Zr4C2SbTe in P-6m2
functional: ML-r²SCAN
C12: 103 GPa